Machine-learning estimates, not calculations

formula  symmetry  system  functional  remark  result
zinc-blende GaAs  -  Mo-on-Ga substitution adjacent to an extra Fe atom between lattice sites  ML-predicted HSE06  shallow levels aren't counted  transition level above valence band (0/-1) 1.17 eV
monoclinic HfO2  -  Ti atom occupying a Hf site paired with a Be_i interstitial  ML-estimated HSE06  -  binding energy (positive if they attract) (Fermi level at the conduction band's bottom) 0.05 eV
c-Si  -  Co at an interstitial site adjacent to interstitial Mn  estimated HSE06  -  binding energy for Co_i(0) + Mn_i(0) → Co_i–Mn_i(0) 0.75 eV
zinc-blende InP  -  +2 state of interstitial Pt  surrogate r2SCAN  -  energy barrier for diffusion (excluding formation) 1.08 eV
4H-SiC  -  As on Si's site next to O on Si's site  surrogate HSE06  shallow levels aren't counted  +2/+1 level, VBM-referenced 0.61 eV
Al2O3  C2/m  As in interstitial configuration in the +1 charge state, θ-phase  ML-HSE06  -  hopping barrier for long-range diffusion 0.42 eV
hexagonal La2O3  -  Ca occupying one La site adjacent to interstitial O  surrogate HSE06  shallow levels aren't counted  ε(+1/-1) − E_V 1.04 eV
wurtzite AlN  -  As_N-B_Al complex  ML-estimated HSE06  shallow levels aren't counted  E_C − ε(+4/+3) 5.32 eV
bixbyite In2O3  -  Mg replacing an In atom beside Be substituting for In  ML-predicted HSE06  shallow levels aren't counted  transition level above valence band (+2/+1) 0.27 eV
tetragonal rutile SnO2  -  Lu occupying one Sn site adjacent to one Si atom in place of a host Sn atom  ML-HSE06  -  binding energy of the neutral pair 0.82 eV
hafnon, HfSiO4  -  Mn on Hf's site next to a vacancy of Hf  ML-estimated HSE06  -  binding energy at E_F = the conduction band's bottom -2.49 eV
anatase TiO2  -  one Na atom in place of a host Ti atom paired with the Zr_Ti substitutional defect at nearest-neighbour distance  ML-predicted HSE06  shallow levels aren't counted  -1/-3 ionization level above the VBM 1.47 eV
wurtzite GaN  P63mc  one Ca atom in place of a host Ga atom and substitutional Sr on the Ga site on neighbouring sites  surrogate HSE06  -  binding energy (positive if they attract) (Fermi level at mid-gap) -0.49 eV
monoclinic ZrO2  -  interstitial Na atoms, q = +1  ML-r2SCAN  -  diffusion barrier 2.34 eV
MgO  Fm-3m  Ni(Mg) diffusing via V(Mg) in charge state 0, rock-salt  ML-estimated r2SCAN  -  migration barrier 2.64 eV
fluorite CeO2  -  Sc_Ce-Cl_i pair  ML-estimated HSE06  shallow levels aren't counted  -1/-2 level relative to the VBM 2.96 eV
GaP  -  O_P bound to a nearest-neighbour P vacancy [+2], zinc-blende  surrogate HSE06  -  rate-limiting migration barrier 2.72 eV
α-quartz SiO2  -  As replacing an O atom paired with a Cr interstitial  surrogate HSE06  -  binding energy (positive if they attract) (between neutral defects) 3.06 eV
cuprite Cu2O  -  As_Cu substitutional defect as a nearest neighbour of a single As atom replacing Cu  ML-predicted HSE06  -  binding energy (positive if they attract) (As_Cu(0) + As_Cu(0) → As_Cu–As_Cu(0)) 0.41 eV
zinc-blende BAs  -  first-neighbour pair formed by Ta on the B sublattice and a single Al atom replacing B  surrogate HSE06  shallow levels aren't counted  +2/+1 charge-state transition energy above the VBM 0.66 eV
zinc-blende CdTe  -  Zr_Cd-V_Cd complex  surrogate HSE06  shallow levels aren't counted  transition level above valence band (+2/0) 0.11 eV
diamond (C)  -  N at an interstitial site immediately neighbouring B on the C sublattice  estimated HSE06  -  binding energy when E_F lies at the valence band's top 2.15 eV
GeO2  -  interstitial As atoms [+5], α-quartz  surrogate r2SCAN  -  long-range migration barrier 1.51 eV
SiGe, ordered as zinc blende (the real alloy is random)  -  nearest-neighbor pair of zinc at a silicon site and aluminum replacing a silicon atom  ML-estimated HSE06  -  binding energy associated with Al_Si(-1) + Zn_Si(-1) → Al_Si–Zn_Si(-2) -0.21 eV